A fitted model's guesses for real and hypothetical materials (not calculations):

| formula | space group | theory | result |
|---|---|---|---|
| NaCo3SbO8 | P-1 | ML-HSE06 | electronic permittivity 4.60 |
| rhombohedral ScInS2 | R3m, No. 160 | ML-r2SCAN | electronic permittivity 9.9 |
| Zn2SrSO6 | Cmcm | ML-r2SCAN+U and HSE06 | electronic permittivity 3.01 |
| trigonal GaTiNpO6 | P312, No. 149 | ML-r2SCAN+U and HSE06 | electronic permittivity 5.04 |
| orthorhombic KNa5(Se2)3 | Amm2, No. 38 | ML-HSE06, on the structure from r2SCAN | electronic permittivity in HSE06 4.36 |
| triclinic Sr12V2InIrPt2O24 | P-1, No. 2 | ML-HSE06 | electronic permittivity 4.77 |
| tetragonal Si3As4 | I-42m, No. 121 | ML-r2SCANh | electronic permittivity 12.0 |
| rhombohedral LaAg3Se3 | R-3, No. 148 | ML-r2SCAN and r2SCAN+rVV10 | electronic permittivity 8.1 |
| orthorhombic SnMoSiO5 | Pnnm, No. 58 | ML-r2SCAN+U and HSE06 | electronic permittivity 4.37 |
| orthorhombic AgMgGaTe3 | C222_1, No. 20 | ML-r2SCAN | electronic permittivity by r2SCAN 7.63 |
| beta-SrGe(PO4)2 | - | ML-HSE06 | electronic permittivity 2.74 |
| hexagonal Ca3GaN3 | P6_3/m, No. 176 | ML-r2SCAN | electronic permittivity by r2SCAN 5.84 |